Estimates for ideal, clean interfaces

- film of Sm₂O₂Te(102) (I4/mmm) on Si(100) (Fd-3m): estimated r2SCAN+rVV10 work of separation 1.4 J/m²
- film of CuGaS₂(110) (I-42d) on CsAu(110) (Pm-3m): estimated r2SCAN+rVV10 work of separation 0.7 J/m²
- film of LaCuO₂(11-20) (R-3m) on Ca₄As₂O(001) (I4/mmm): estimated r2SCAN+rVV10 work of separation 0.9 J/m²
- Im-3m K(110) on Pbcn Rh2O3(100): estimated r2SCAN+rVV10 (remark: this method failed a lab check: work of separation) work of separation 1.2 J/m²
- film of Sn(110) (I4₁/amd) on Nb₄O₅(101) (P4₂/nmc): estimated r2SCAN+rVV10 work of separation 1.9 J/m²
- film of LaPb₃(100) (Pm-3m) on BaZrO₃(100) (Pm-3m): estimated r2SCAN+rVV10 (remark: this method failed a lab check: work of separation) work of separation 1 J/m²
- film of BaCl₂(100) (Pnma) on V₂O₅(001) (P2₁/m): estimated r2SCAN+rVV10 work of separation 0.2 J/m²
- film of InTaO₄(010) (P2/c) on VFeSb(110) (F-43m): estimated r2SCAN+rVV10 work of separation 1.5 J/m²